Surrogate-model predictions

crystal, theory, remark, work of separation [J/m²]
R-3 Mo3Te4(01-12) on Fm-3m Ac(111), estimated r2SCAN+rVV10, -, 1.7
Pn-3m SiC2N4(100) on Fm-3m NaCl(110), estimated r2SCAN+rVV10, -, 0.4
orthorhombic Hf3AlN(021)/γ′-Cu3Al(100), estimated r2SCAN+rVV10, -, 3.5
MAX-phase Ti2AlN(0001)/trigonal TiS2(0001), estimated r2SCAN+rVV10, this method failed a lab check: work of separation, 3.4